Surrogate-model predictions

surrogate HSE predicts that Be on Hf's site next to Sn on Hf's site in monoclinic HfO2 (P21/c) has a pairing energy (> 0 is attractive) for neutral pair from neutral constituents of 0.37 eV.
ML-estimated HSE gives Ge on Si's site next to Mn on C's site in 4H-SiC (P63mc) a pairing energy (> 0 is attractive) for E_F at midgap of 0.2 eV.
surrogate HSE predicts that the (Ge(Zr)–Sn(Zr)) defect complex in baddeleyite (zirconium dioxide) (remark: shallow levels aren't counted) has a charge-state transition level (+1/0) under the CBM of 4.61 eV.
surrogate HSE predicts that Ag on Si's site next to Al on Si's site in diamond cubic Si (Fd-3m) has a pairing energy (> 0 is attractive) for (Ag(Si)–Al(Si))^{•} from Ag(Si)^{•} + Al(Si)′ + h⁺ of 1.32 eV.